the DyTaB4 (11-23) surface (P6/mmm) was studied in ML-r2SCAN meta-GGA, where its adsorption energy of H by r2SCAN equals -1.19 eV.
Within ML-RPBE, the PtAu3Ga8 (111) surface (Pm-3m) is found to have an adsorption energy of OOH by RPBE of 3.29 eV.